Estimates, from a fitted model

# ML-estimated volume per atom [Å³]; ML-estimated elastic modulus [gigapascals]; ML-estimated formation enthalpy per atom [eV/atom]; ML-estimated Debye temperature θ_D [K]; ML-estimated melting point [kelvins]
ZnPdPt2O6 | 11.19, 165, -0.89, 354, 1500
Yb2Fe14B (P42/mnm) | 13.20, 161, -0.08, 355, 1500
Al1 F3 H3 N1 | 8.27, 85, -2.16, 594, 720
Hf2 Ta1 | 20.9, 83, -0.05, 151, 2300
Br4 K2 O4 S1 | 24.2, 14.3, -1.18, 152, 470
NaCo3N0.12P2.88O12 | 11.69, 112, -2.07, 508, 1300
Dy2 O5 Zr1 | 13.95, 193, -3.87, 432, 2600
Cu1 Si2 Y1 | 17.09, 162, -0.62, 473, 1500
Al1 As3 Mg1 Ni2 O12 | 11.50, 147, -1.90, 524, 1500
Cd3 Gd2 S16 Sb4 | 23.5, 47.4, -0.73, 225, 1000
CsH5C8I3FO | 18.00, 10.8, -0.28, 148, 560
CaPH4ClO5 (Pbca) | 11.45, 49.0, -1.95, 396, 730
B10 Fe1 La2 | 10.54, 347, -0.54, 739, 2500
Br9 La5 N2 | 28.3, 46.1, -2.30, 185, 1200
Al12 Fe4 Mg5 Si6 Tb5 | 17.34, 158, -0.46, 443, 1400
Hf1 Mn2 Sn1 | 16.74, 153, -0.31, 310, 1600
Nd$_{3}$Si$_{2.58}$Ge$_{3.42}$N$_{11}$ | 12.84, 222, -1.05, 530, 1800
SnRuF6 | 13.94, 44.1, -2.22, 269, 900
Ba1 Ca3 Cl2 O8 V2 | 16.34, 76, -3.00, 365, 1700
ErSeBrO3 | 18.92, 52, -2.21, 231, 1200
Mn2 O3 Rb2 | 17.95, 54, -1.81, 280, 1300
Al3 Be4 Ga1 K1 P7 | 17.39, 126, -0.60, 511, 1700
Hg2Mo3N | 15.50, 190, -0.04, 275, 1300
Li1 O3 Te1 | 11.30, 118, -1.56, 415, 1100
CoH$_{6}$C$_{4}$S$_{5}$ | 14.71, 18.4, -0.05, 249, 510
Cu3GdTe2S9 (P63/mmc) | 21.6, 53, -0.51, 249, 940
N4Sr4Te | 21.7, 74, -0.89, 281, 1400
Ga13 Pr6 Zn1 | 22.1, 120, -0.67, 310, 1500
In1 Rh1 Y1 | 21.0, 97, -0.74, 236, 1600
C1 N3 S2 | 16.58, 14.5, 0.54, 215, 340
Cl3 Cr4 O4 S2 W4 | 16.20, 102, -1.19, 259, 1400
Er3 Hg1 O1 | 20.8, 140, -1.51, 254, 1900